| compound | functional | remark | electron barrier height [eV] |
|---|---|---|---|
| hexagonal molybdenum phosphide (0001)/bixbyite dysprosium oxide (110) Schottky contact | ML-r²SCAN+rVV10 with HSE06 band edges | this method failed a lab check; 4f levels left out | 1.53 |
| cubic ruthenium aluminide (110)/chalcopyrite silver gallium telluride (110) Schottky contact | ML-r²SCAN+rVV10 with HSE06 band edges | this method failed a lab check | 0.28 |
| Pm-3m LaB6(111) on Pn-3m Ag2O(100) | ML-r²SCAN+rVV10 with HSE06 band edges | this method failed a lab check | 0.00 |
| tetragonal NbRu (101)/hexagonal molybdenum diselenide (0001) Schottky contact | ML-r²SCAN+rVV10 with HSE06 band edges | this method failed a lab check | 0.56 |
| P63/mmc ZrNi3(0001) on P21 HfZrO4(001) [ferroelectric hafnia (100)] | ML-r²SCAN+rVV10 with HSE06 band edges | this method failed a lab check | 1.45 |
| tetragonal diiron boride (001)/tetragonal copper zinc germanium selenide (101) Schottky contact | ML-r²SCAN+rVV10 with HSE06 band edges | this method failed a lab check | 0.10 |
| hexagonal hafnium (0001)/hexagonal boron nitride (0001) Schottky contact | ML-r²SCAN+rVV10 with HSE06 band edges | this method failed a lab check | 2.13 |
| L12 trinickel silicide (111)/rhombohedral KNdTe₂ (101̄4) Schottky contact | ML-r²SCAN+rVV10 with HSE06 band edges | this method failed a lab check; 4f levels left out | 0.46 |